Estimated by a model fitted to DFT

Q: What does ML-predicted r2SCAN+rVV10 give for Pnma K2SO4(001) on P-3m1 BaMg2Sb2(10-11)?
A: The work per unit area to separate the interface into two free surfaces is 0.41 J/m².

Q: What does ML-predicted r2SCAN+rVV10 give for CuAl(10-1) covered by NbIr3(100)?
A: The work per unit area to separate the interface into two free surfaces is 5.36 J/m².